Estimates, from a fitted model

Columns: ML-estimated forbidden gap [electronvolts]; ML-estimated modulus of elasticity [GPa]
Ga0.27In0.73As0.76Sb0.24 0.39, 73
Lu2SrSb2O9 4.5, 200
Al0.8Au0.2SCl7 2.7, 11
Cd0.56Ni0.44O 2.1, 150
Rb2.5Cs0.5Zr2P5S18 2.7, 27
AgIn0.38Rb0.62Se2 1.6, 29
Li2Nb2PbO7 3.3, 150
ZnRb2Se2 3.4, 26
ZnSn0.4S4Cu2Si0.6 2.2, 90
Ga0.75In0.25As0.76Sb0.24 0.74, 90
BiVMg2O6 2.9, 110
Ru3IO4 0.68, 140
Ag2VKSe4 1.3, 24
Y4Te3Se4 1.1, 62
CuBa2Se3 1.4, 55
BaEu1.98O5PdY0.02 2.1, 130